compound, symmetry, system, theory, remark, result
Hg2CrSe6, C2/m, -, ML-r2SCAN+rVV10, -, magnetisation 0.058 T
ThGe2, Pnma, -, ML-DFT (r2SCAN), -, reflectance (450 nm) 52.7 %
Ga2ZnGeN4, I-42m, Ga-site Si, ML-hybrid DFT (HSE06), further charges may be stable, transition level below conduction band (+1/0) 0.02 eV
MnSnRb2O4, P2/m, -, ML-r2SCAN+U shifted to the HSE06 gap, -, onset of direct absorption at 1 per μm 3.19 eV
Sr5O4Se, I4/mmm, -, ML-r2SCAN+rVV10, -, hole mass (in the ab plane) 1.08 m_e
trigonal BiPO4 (0001) grown on tetragonal YPO4 (100), -, -, ML-r2SCAN+rVV10, -, interface dipole -0.12 eV
TaC2O6, P-1, calculated at 300 K, ML-DFT (r2SCAN), -, median lifetime (heat carriers) 4.5 ps
UHfK2N4, P-1, -, ML-r2SCAN shifted to the HSE06 gap, -, estimated onset above band gap 0.284 eV
CaHfB2O6, R-3, -, ML-PBE0, -, estimated least direct gap 7.92 eV
AgLaSrSe3, Pnma, -, ML-r2SCAN+rVV10, -, longitudinal sound speed 3.69 km/s
NiSbRh2Au, Cmmm, -, ML-DFT (r2SCAN), -, interband ε2 (0.75 eV) 50.0
RbBC2O6, R-3, -, ML-r2SCAN shifted to the HSE06 gap, -, birefringence at 589 nm 0.183
ZrRb2Se3, Cmcm, calculated at 300 K, ML-r2SCAN+rVV10, -, lattice thermal diffusivity 0.54 mm²/s
Y2Ba2Se5, Pnma, -, ML-DFT (r2SCAN), -, volume 30.9 Å³ per atom
Ba3Ir4Zn2, C2/m, -, ML-DFT (r2SCAN), -, magnetisation 0.026 T
NbNaSi, Pnma, -, ML-DFT (r2SCAN), -, cohesive energy 4.16 eV/atom